These calculated values have been blurred a little, so none is exact

formula, symmetry, case, functional, remark, result
beta-Ga2O3, "C2/m, no. 12", S at the O position complexed with Al at the Ga position, approximate HSE06, Al_Ga–S_O(+6) can rearrange into a lower defect; Al_Ga–S_O(+6) may not be converged; the host may rearrange around Al_Ga–S_O(+6); S_O(+4) may not be converged; the host may rearrange around S_O(+4), binding energy (positive if they attract) (Al_Ga(0) + S_O(+4) + 2 h⁺ → Al_Ga–S_O(+6)) 0.03 eV
MgO, "Fm-3m, no. 225", B at the Mg position complexed with Al at the Mg position, approximate HSE06, Al_Mg–B_Mg can rearrange into a lower defect, binding energy (positive if they attract) (Fermi level at mid-gap) -0.12 eV